Within ML-r²SCAN+rVV10, Ba6InN2 in C2/m is found to have a plasma energy ħω_p of 1.5 eV. Within ML-r²SCAN, NbNi3 deposited on ZnO(0001) is found to have an interface energy of 0.8 J m-2. Within ML-r²SCAN+rVV10, a (101)-oriented surface of SrGeAs2 in #15 is found to have an IP of 4.1 eV. Tl3AsF6 in #166 was studied in ML-r²SCAN+U and HSE06, where its static dielectric constant ε0 equals 19.